Estimated by a model fitted to DFT

ML-HSE06 gives K on the Hf site next to substitutional N on the O sublattice in monoclinic HfO2 (P21/c) (remark: shallow levels aren't counted) a ε(-2/-4) − E_V of 3.1 eV.